Surrogate-model predictions

Task: estimate the ML-estimated r²SCAN+rVV10 result for Ce(111) on B-ended MoB₂(0001) (remark: this method has passed no lab check, and failed one on pairs that react).
Answer: work of separation 4.16 J/m²

Task: estimate the ML-estimated r²SCAN+rVV10 result for the MnGa(001)/TiAl₃(001) interface.
Answer: work of separation 4.27 J/m²

Task: estimate the ML-estimated r²SCAN+rVV10 result for Ga(010) on MgB-ended MgB₂(101̄4) (remark: this method has passed no lab check, and failed one on pairs that react).
Answer: work of separation 2.05 J/m²

Task: estimate the ML-estimated r²SCAN+rVV10 result for P-6m2 NbN(10-10) on I-43d Y2C3(110).
Answer: work of separation 2.55 J/m²